Estimates for ideal, clean interfaces

## fcc Cu(111)/face-centered cubic Pd(100) interface
ML-predicted r2SCAN+rVV10 results
work of interfacial separation: 3.7 J m⁻²

## Hf(0001) on NiSi2(111)
ML-predicted r2SCAN+rVV10 results
remark: this method has passed no lab check, and failed one on pairs that react
work of separation (WoS): 3.7 J m⁻²

## cubic FeRh(100)/tetragonal Y2BiO2(103) interface
ML-predicted r2SCAN+rVV10 results
work of interfacial separation: 2.3 J m⁻²

## P21/c Ca3WO6(010) on Fm-3m NaCl(100)
ML-predicted r2SCAN+rVV10 results
work of interfacial separation: 0.7 J m⁻²

## bcc Cr(100)/antifluorite Ir2P(110) interface
ML-predicted r2SCAN+rVV10 results
work of interfacial separation: 4 J m⁻²

## cubic YPd3(100)/trigonal La2O3(0001) interface
ML-predicted r2SCAN+rVV10 results
remark: this method failed a lab check: work of separation
work of interfacial separation: 1.2 J m⁻²

## orthorhombic IrGe(001)/hexagonal MgTe(10-10) interface
ML-predicted r2SCAN+rVV10 results
remark: this method failed a lab check: work of separation
work of interfacial separation: 0.9 J m⁻²

## cubic K2SiF6(111)/wurtzite-derived Mg2PN3(100) interface
ML-predicted r2SCAN+rVV10 results
work of interfacial separation: 0.4 J m⁻²

## FeB-type ZrGe(001)/tetragonal NbPd3(101) interface
ML-predicted r2SCAN+rVV10 results
work of interfacial separation: 3.6 J m⁻²

## Fm-3m Co2FeGa(100) on Pnma Nb2C(011)
ML-predicted r2SCAN+rVV10 results
work of interfacial separation: 3.8 J m⁻²

## cubic TiW(100) [bcc (100)]/monoclinic HfTe3(001) interface
ML-predicted r2SCAN+rVV10 results
work of interfacial separation: 2.1 J m⁻²

## tetragonal NbP(103)/tetragonal NbAs(101) interface
ML-predicted r2SCAN+rVV10 results
work of interfacial separation: 2.4 J m⁻²

## TiAl3-type NbGa3(112)/rhombohedral RbErS2(10-14) interface
ML-predicted r2SCAN+rVV10 results
remark: this method failed a lab check: work of separation
work of interfacial separation: 0.8 J m⁻²

## cubic CoSi(110)/tetragonal Nb5Si3(110) interface
ML-predicted r2SCAN+rVV10 results
work of interfacial separation: 3.7 J m⁻²

## trigonal Li2ZrF6(10-10)/trigonal HfS2(0001) interface
ML-predicted r2SCAN+rVV10 results
work of interfacial separation: 0.2 J m⁻²

## tetragonal CrO2(101)/monoclinic ZrTe3(001) interface
ML-predicted r2SCAN+rVV10 results
work of interfacial separation: 0.6 J m⁻²

## hexagonal Hf5Al3N(0001)/trigonal Ta2C(0001) interface
ML-predicted r2SCAN+rVV10 results
work of interfacial separation: 4.7 J m⁻²

## anti-ThCr2Si2-type Gd2BiO2(101)/orthorhombic PdGe(111) interface
ML-predicted r2SCAN+rVV10 results
work of interfacial separation: 1.5 J m⁻²

## cubic Laves phase ZrW2(100)/cubic TiPtGe(100) interface
ML-predicted r2SCAN+rVV10 results
remark: this method failed a lab check: work of separation
work of interfacial separation: 4.4 J m⁻²

## cubic Laves phase YNi2(111)/rhombohedral Sb2Te2Se(0001) interface
ML-predicted r2SCAN+rVV10 results
remark: this method failed a lab check: work of separation
work of interfacial separation: 1.8 J m⁻²

## Fm-3m TbN(100) on I4/mmm Na2HgO2(001)
ML-predicted r2SCAN+rVV10 results
work of interfacial separation: 1.6 J m⁻²

## NiAs-type RhTe(10-10)/cubic SrTiO3(110) interface
ML-predicted r2SCAN+rVV10 results
remark: this method failed a lab check: work of separation
work of interfacial separation: 0.5 J m⁻²

## cubic Ir(100)/cementite-type Cr3C(011) interface
ML-predicted r2SCAN+rVV10 results
work of interfacial separation: 6 J m⁻²

## Fm-3m ThSe(100) on P4mm BaTiO3(110)
ML-predicted r2SCAN+rVV10 results
remark: this method failed a lab check: work of separation
work of interfacial separation: 1.6 J m⁻²